Output of a DFT surrogate for known or invented materials (not first-principles results):

compound	space group	functional	mean electron mass [electron masses]
YTi2AlO6	P1	ML-r2SCAN+U	5.0
Na2Pb3S4	C2/m	ML-r2SCAN	0.40
CsCaAsS4	P21/m	ML-r2SCAN+rVV10	0.87
KNaSr8B6O18	Ama2	ML-r2SCAN	0.54